# Machine-learning estimates for materials that may not exist (not simulated directly)

We ran ML-r2SCAN+rVV10 shifted to the HSE06 gap on SrIn<sub>2</sub>I<sub>8</sub> in C2/m and found that its birefringence Δn at 589 nm is 0.110.
When MgSnTeO<sub>6</sub> in P312 is calculated with ML-DFT-HSE06, the sub-bandgap reflectance is 0.090.
When SnPb<sub>3</sub> in P-42<sub>1</sub>m is calculated with ML-DFT-r2SCAN, the cohesive energy (E<sub>coh</sub>) is 2.77 eV atom⁻¹.
We ran ML-DFT-r2SCAN on BiNi<sub>2</sub>O<sub>4</sub> in P6<sub>3</sub>/mcm and found that its largest intraband plasma frequency is 2.34 eV.
When Zr<sub>2</sub>Fe<sub>3</sub>Mo<sub>4</sub> in Fmmm is calculated with ML-DFT-r2SCAN, the spin polarization P of the electric current is 1 %.
When Ni<sub>2</sub>Ge in P4/nmm is calculated with ML-DFT-r2SCAN, the C<sub>13</sub> is 142 GPa.
We ran ML-r2SCAN+U+rVV10 on Cs<sub>2</sub>Mn<sub>3</sub>Cl<sub>8</sub> in C2/m and found that its estimated slope of the minimum direct gap vs. ln(V/V<sub>0</sub>) is -0.23 eV.
When In<sub>6</sub>PdSn in Pmn2<sub>1</sub> is calculated with ML-DFT-r2SCAN, the bare intraband plasma frequency ħω_p is 6.00 eV.